Estimated by a model fitted to DFT

surrogate r2SCAN run on SiC (space group P63mc), Zr migration by the interstitial mechanism, 4H, charge +2 finished: migration barrier = 2.33 eV